Task: estimate the ML-r2SCAN meta-GGA result for Mo6Mn2KN9 (P-6, No. 174).
Answer: predicted bandgap 0.0 eV

Task: estimate the ML-r2SCAN meta-GGA result for In2OsLa8 (C2/m, No. 12).
Answer: shear elastic modulus 15 GPa